amorphous P75Hf17Si8 oxide by ML-r²SCAN+rVV10 (remark: a learned potential made the glass) => formation energy per atom -2.58 eV/atom
amorphous cobalt-zirconium-nitrogen (74 at.% Co, 19 at.% Zr and 7 at.% N) by ML-DFT (r2SCAN) (remark: a learned potential made the glass) => formation energy per atom -0.10 eV/atom
amorphous Al62Ta29Mg9 oxide by ML-r²SCAN+rVV10 (remark: a learned potential made the glass) => formation energy per atom -3.14 eV/atom
a-C:H (19 at.% H, 1.867 g/cc) by ML-r²SCAN+rVV10 (remark: a learned potential made the glass) => formation energy per atom 0.38 eV/atom